Estimates, from a fitted model

# ML-estimated bandgap [eV]; ML-estimated volume per atom [Å³]; ML-estimated shear modulus [GPa]; ML-estimated melting point T_m [K]; ML-estimated θ_D [kelvin]
Ti0.995Ta0.005O2 = 3.20 10.65 105 2100 765
NaCo0.44Mn1.56O4 = 1.24 11.24 44.1 1400 457
K2NaBr3 = 6.95 32.7 8.8 890 183
ZnSeS2 = 2.07 22.1 17.6 740 238
Rb2SnSeS2 (Cmc21) = 2.55 33.0 8.4 890 159
InHgAsSe4 = 1.73 26.9 14.3 840 160
Mn2Fe2O5 = 1.68 10.97 54 1700 487
Ca2AlTa0.25Nb0.75O6 = 4.21 11.07 102 2200 626
Rb6AlN3 = 0.87 26.9 9.3 810 166
Tm(AgS)3 = 1.72 20.6 20.5 1300 198
Ga0.796In0.204As0.05Sb0.95 = 0.52 29.3 30.3 900 253
orthorhombic BaGaBO4 (#62) = 5.06 13.88 36.2 1600 369
Zn0.2In1.8O3 = 3.54 12.77 61 1900 417
KLuCdTe3 = 1.78 33.6 12.9 1300 146
Cu0.4625Ag1.3875Zn0.66Cd0.44SiSe4.1 = 1.99 23.5 19.5 1100 213
LaGd2Al3B4O15 = 6.93 10.28 76 1800 586
Cs1.96Tl0.04P4Pd3O14 = 2.26 16.18 17.8 1100 260
Mg0.98Ga0.02O = 7.63 9.26 129 2900 935
Er13S17Br3 = 2.93 23.9 30.9 1900 252
SrZnBiF = 0.65 22.9 18.5 1200 197
Rb4SiTe4 = 2.26 42.1 6.2 910 122
InSb0.05As0.95 = 0.36 28.2 28.3 1100 243
ZnS0.97Se0.03 = 3.55 19.90 32.7 1900 340
Ni2Ag7Bi3O10 = 1.80 14.55 22.8 1100 205
KNdO4 = 4.25 15.54 25.0 1300 317
Zn2Mo3S8 = 1.25 18.25 43.1 1400 350
La(GaSe2)3 = 2.21 25.4 22.4 1300 228
orthorhombic BaHgSnSe4 (#40) = 2.21 31.0 14.7 1100 161
GeH4IBrO6 = 3.93 13.23 13.0 530 245
BaNa2GeTe4 = 1.39 33.6 10.0 1100 154
La2.8Sm0.2InS6 = 1.90 23.8 31.9 1600 282
Zr0.75Hf0.25S2 = 1.69 22.5 25.4 1600 258